{"compound": "intermetallic Ba2Al3Zn4Mn", "space_group": "P-4m2", "method": "ML-DFT (r2SCAN)", "V/N [Å3/atom]": 22.5}
{"compound": "intermetallic Zn11In3", "space_group": "Immm", "method": "ML-DFT (r2SCAN)", "N(EF) [per eV per atom]": 0.314}
{"compound": "Sr22Zn2P3Pt2Rh5", "space_group": "Amm2", "method": "ML-DFT (r2SCAN)", "Im ε_inter at ħω = 2 eV": 10.6}
{"compound": "tantalum carbide Ta3C2", "space_group": "Immm", "method": "ML-DFT (r2SCAN)", "spectral reflectance R(λ) at 550 nm [%]": 50.9}